## In₂SiO₅ (010) surface (space group P-1)
ML-r²SCAN results
ionization energy: 6.9 eV

## Ni₂Mn₃O₈ (100) surface (space group C2/m)
ML-r²SCAN results
ionization energy: 5.7 eV

## Zn4SiN4 (space group Pmma), (011) surface
ML-r²SCAN results
ionization energy: 4.4 eV

## KAc₃GeTe₃ (211) surface (space group I4₁32)
ML-r2SCAN+rVV10 results
ionization energy: 3.5 eV

## LuP₂S₂N₃ (010) surface (space group P2₁/c)
ML-r²SCAN results
ionization energy: 6.2 eV

## LiInP₂Se₆ (100) surface (space group C2)
ML-r2SCAN+rVV10 results
ionization energy: 6.0 eV

## C₁₂H₂₂O₄Pb (2-21) surface (space group P-1)
ML-r²SCAN results
ionization energy: 5.3 eV

## C₁₄H₁₉NO₄S (001) surface (space group P2₁)
ML-r2SCAN+rVV10 results
ionization energy: 5.4 eV

## LaHfScNiO₆ (101) surface (space group P2₁)
ML-r2SCAN+U results
ionization energy: 5.4 eV

## Hg₂FeNb₂O₈ (010) surface (space group C2/c)
ML-r2SCAN+U results
ionization energy: 5.4 eV

## In₇TlO₁₂ (21-1) surface (space group C2/c)
ML-r²SCAN results
ionization energy: 6.5 eV

## MgNiSnO₄ (110) surface (space group Imma)
ML-r²SCAN results
ionization energy: 5.1 eV

## PbSi₂₆C₂₇ (110) surface (space group F-43m)
ML-r²SCAN results
ionization energy: 5.5 eV

## Mg₃In₄Te₉ (010) surface (space group C2)
ML-r2SCAN+rVV10 results
ionization energy: 5.6 eV

## N₁₄H₂₄ (40-1) surface (space group C2/m)
ML-r2SCAN+rVV10 results
ionization energy: 4.4 eV

## SrCa₄P₈ (401) surface (space group C2/m)
ML-r2SCAN+rVV10 results
ionization energy: 4.1 eV

## BaAgScSe₃ (111) surface (space group Cmcm)
ML-r²SCAN results
ionization energy: 4.7 eV

## HfSi₂MoO₉ (210) surface (space group P2/m)
ML-r²SCAN results
ionization energy: 7.6 eV

## Ra₂MnWO₆ (331) surface (space group Fm-3m)
ML-r2SCAN+U results
ionization energy: 3.8 eV

## Fr₂CdGeO₄ (110) surface (space group I-42m)
ML-r2SCAN+rVV10 results
ionization energy: 3.6 eV

## TaO(PO₄) (space group P2₁2₁2₁), (210)-oriented surface
ML-r²SCAN results
ionization energy: 8.3 eV

## InPa₂O₆ (01-12) surface (space group P-3m1)
ML-r2SCAN+rVV10 results
ionization energy: 5.3 eV

## C₆H₁₅NO₈ (011) surface (space group P2₁)
ML-r2SCAN+rVV10 results
ionization energy: 6.1 eV

## In₂CI₂ (0001) surface (space group P-3m1)
ML-r2SCAN+rVV10 results
ionization energy: 5.3 eV